Machine-learning estimates, not calculations

bcc W(110) grown on rhombohedral ZnTiO₃(101̄4) / ML-estimated r²SCAN+rVV10 (remark: this method failed a lab check: work of separation) / work of separation W_sep: 2.15 J m-2